Surrogate-model predictions

Crystal & Theory & Remark & Separation work [J m⁻²] \\
\hline
tetragonal BaAu$_{2}$O$_{4}$ (100) covered by orthorhombic Ta$_{5}$B$_{6}$ (010) & ML-r2SCAN+rVV10 & this method failed a lab check: work of separation & 4.9 \\